Estimates for ideal, clean interfaces

Crystal; Functional; Remark; Work of separation [J/m²]
P-1 Ca2V2O7(001) on Cmc21 Ge2ON2(010); ML-estimated r2SCAN+rVV10; -; 1.3
R-3m Ba3Nb2O8(0001) on P42/mnm SnO2(100); ML-estimated r2SCAN+rVV10; -; 0.5
CuAu3(111) (Pm-3m)/YSi2(10-10) (P6/mmm) stack; ML-estimated r2SCAN+rVV10; -; 2.2
La(111) on Al-ended Ti2AlN(0001) (211 MAX structure); ML-estimated r2SCAN+rVV10; this method has passed no lab check, and failed one on pairs that react; 2.4
Fd-3m LaPt2(111) on P42/mnm TiO2(101); ML-estimated r2SCAN+rVV10; this method failed a lab check: work of separation; 3.1
MgS(100) (Fm-3m)/Er2O2Se(01-11) (P-3m1) stack; ML-estimated r2SCAN+rVV10; -; 1
P21/m TaSe3(001) on R-3c GaF3(01-12); ML-estimated r2SCAN+rVV10; this method failed a lab check: work of separation; 0.2
Fm-3m Cu(100) on R-3m RbLaO2(10-14); ML-estimated r2SCAN+rVV10; this method failed a lab check: work of separation; 0.8
MoO2(101) (P4_2/mnm)/YNi2(111) (Fd-3m) stack; ML-estimated r2SCAN+rVV10; -; 3.3
film of Ti(0001) on Si-terminated La2SiO5(010) (X1 oxyorthosilicate type); ML-estimated r2SCAN+rVV10; this method failed a lab check: a work of adhesion's change between two substrates; 1.7
P63/mmc Cr2AlC(0001) on P21/c MoO2(010); ML-estimated r2SCAN+rVV10; -; 3.6
NiSb(10-11) (P6_3/mmc)/CuAu(001) (P4/mmm) stack; ML-estimated r2SCAN+rVV10; -; 3.1
ZrSi(001) (Cmcm)/BN(110) (F-43m) stack; ML-estimated r2SCAN+rVV10; this method failed a lab check: work of separation; 1.7
PdAs2(111) (Pa-3)/AuZn(111) (Pm-3m) stack; ML-estimated r2SCAN+rVV10; -; 2
CaS(100) (Fm-3m)/CdGeAs2(100) (I-42d) stack; ML-estimated r2SCAN+rVV10; -; 0.7
Zr3Al3C5(0001) (P6_3/mmc)/HoTl(111) (Pm-3m) stack; ML-estimated r2SCAN+rVV10; -; 2.1
NdZn(111) (Pm-3m)/Y2BiO2(103) (I4/mmm) stack; ML-estimated r2SCAN+rVV10; -; 1.5
Co2FeSi(111) (Fm-3m)/ZrTe2(0001) (P-3m1) stack; ML-estimated r2SCAN+rVV10; -; 1.9
MoP(10-11) (P-6m2)/Cu3Al(100) (Pmmn) stack; ML-estimated r2SCAN+rVV10; -; 3.2
LaPb3(110) (Pm-3m)/Sc2Te3(001) (Fddd) stack; ML-estimated r2SCAN+rVV10; this method failed a lab check: work of separation; 0.9
Cu(100) (Fm-3m)/ZrB2(11-20) (P6/mmm) stack; ML-estimated r2SCAN+rVV10; -; 3.6
TaN(100) (Fm-3m)/Ti2N(210) (P4_2/mnm) stack; ML-estimated r2SCAN+rVV10; -; 3.9
TiSi2(001) (Cmcm)/CoGa(110) (Pm-3m) stack; ML-estimated r2SCAN+rVV10; -; 2.9
Pm-3m NbIr3(110) on Pnma SrSnO3(010); ML-estimated r2SCAN+rVV10; this method failed a lab check: work of separation; 3
Ge4As2Te7(0001) (R-3m)/ScCl3(0001) (R-3) stack; ML-estimated r2SCAN+rVV10; -; 0.2
NbGe2(10-10) (P6_222)/PtGe2(110) (Pnnm) stack; ML-estimated r2SCAN+rVV10; -; 2.3
Pm-3m LaMg(100) on I4/mmm Th2N2Te(102); ML-estimated r2SCAN+rVV10; this method failed a lab check: work of separation; 1.4
Rh2P(111) (Fm-3m)/VB(010) (Cmcm) stack; ML-estimated r2SCAN+rVV10; -; 4
BeSiN2(100) (Pna2_1)/SrIn2P2(0001) (P6_3/mmc) stack; ML-estimated r2SCAN+rVV10; -; 2
Immm V3B4(001) on I4/mmm In(101); ML-estimated r2SCAN+rVV10; -; 3.3
Nb5B6(010) (Cmmm)/Ti(10-10) (P6_3/mmc) stack; ML-estimated r2SCAN+rVV10; -; 4.6
AlInP2(100) (P-4m2) [zincblende (110)]/NaCl(100) (Fm-3m) stack; ML-estimated r2SCAN+rVV10; -; 0.4